Machine-learning estimates, not calculations

1. h-BN in P63/mmc, Al on B's site next to O on N's site: ML-estimated HSE06 pair binding energy for a Fermi level at the valence band's top 1.15 eV
2. diamond cubic Si, F_Si substitution paired with a Se atom occupying a Si site: estimated HSE06 binding energy with pair and constituents neutral 2.7 eV
3. 2H-MoS2, N at a site normally held by S and Mg substituting for Mo on neighbouring sites: ML-HSE06 binding energy (positive if they attract) (Mg_Mo(-2) + N_S(-1) → Mg_Mo–N_S(-3)) -0.46 eV
4. α-Al2O3 in R-3c, single As atom replacing O in the first coordination shell of substitutional C on the Al site: ML-HSE06 reaction energy gain for As_O(-1) + C_Al(-3) → As_O–C_Al(-4) 1.11 eV
5. monoclinic HfO2, 1NN complex of one Mn atom in place of a host Hf atom with a single Sc atom replacing Hf: ML-HSE06 equilibrium binding energy at the host's own trapped hole's level 0.14 eV
6. HfZrO4 in Pc, complex of a Fe_Hf substitution and a N interstitial, an ordered alloy: estimated HSE06 (remark: shallow levels aren't counted) charge transition level (-1/-2) below the conduction band minimum 2.54 eV
7. wurtzite AlN in P63mc, Mn on the Al site paired with a Sb atom occupying an Al site: estimated HSE06 (remark: shallow levels aren't counted) transition level above valence band (+2/+1) 1.26 eV
8. wurtzite BeO, nearest-neighbour configuration of a single K atom replacing Be and substitutional K on the Be site: ML-predicted HSE06 binding energy (positive if they attract) (K_Be(+1) + K_Be(+1) → K_Be–K_Be(+2)) 1.7 eV
9. beta-Ga2O3 in C2/m, C at an O site next to interstitial O: estimated HSE06 (remark: shallow levels aren't counted) +4/+2 transition level relative to the CBM (downward) 2.38 eV
10. β-Si3N4, one Li atom in an interstitial position directly beside the P-on-N substitution: estimated HSE06 (remark: shallow levels aren't counted) +2/+1 ionization level above the VBM 0.25 eV
11. antiferrodistortive SrTiO3, V_Sr defect and Sn occupying one Ti site on neighbouring sites: estimated HSE06 fixed-charge binding energy for Sn_Ti(0) + v_Sr(0) → Sn_Ti–v_Sr(0) -0.01 eV
12. 4H-SiC, complex of Sn at a C site and Ti in place of one C atom: ML-predicted HSE06 Fermi-level-dependent binding energy at mid-gap 0.16 eV
13. Ta in Im-3m, Sc hopping via vacancies, bcc, on Ta's site, paired with a vacancy of Ta: ML-predicted r2SCAN long-range migration barrier 0.89 eV
14. HfSiO4 in I41/amd, Al_Hf-Ge_Si pair: estimated HSE06 binding energy at E_F = the valence band's top 0.16 eV
15. zinc-blende ZnTe, N interstitial carrying total charge -2: ML-predicted HSE06 migration energy 1.12 eV
16. wurtzite ZnO in P63mc, nearest-neighbor pair of In at a Zn site and an As_O substitution: ML-HSE06 (remark: shallow levels aren't counted) position of the +2/+1 level above the VBM 0.38 eV
17. alpha-quartz SiO2 in P3221, vacancy on the Si sublattice with the Fe_Si substitutional defect as its nearest neighbour: ML-estimated HSE06 binding energy for Fe_Si(+1) + v_Si(0) → Fe_Si–v_Si(+1) 1.86 eV
18. monoclinic ZrO2, complex of S at an O site and a K atom at an interstitial site: surrogate HSE06 binding energy (positive if they attract) (S_O(0) + K_i(+1) → S_O–K_i(+1)) 0.19 eV
19. zinc-blende GaAs, Ni_Ga substitution beside substitutional As on the Ga sublattice: ML-HSE06 stabilization energy of the pair in As_Ga(0) + Ni_Ga(-1) → As_Ga–Ni_Ga(-1) 0.09 eV
20. zinc-blende InP, Zr(i) carrying total charge +2: surrogate HSE06 kinetic barrier to long-range diffusion 1.57 eV
21. 2H-WS2 in P63/mmc, 1NN complex of a single F atom replacing S with one Be atom in an interstitial position: estimated HSE06 (remark: shallow levels aren't counted) 0/-1 charge-state transition energy above the VBM 1.46 eV
22. CuAu-I ordered InGaAs2 in P-4m2, Cl_As substitutional defect paired with a single W atom replacing In at nearest-neighbour distance, an ordered alloy: surrogate HSE06 pair binding energy (Cl_As(+1) + W_In(+1) → Cl_As–W_In(+2)) 0.35 eV
23. rhombohedral perovskite LaAlO3, Br substituting for O paired with Y in place of one Al atom: estimated HSE06 binding energy of the +1 complex 0.26 eV
24. zinc-blende BAs, Cr on interstitial sites [+1]: estimated r2SCAN migration barrier 1.95 eV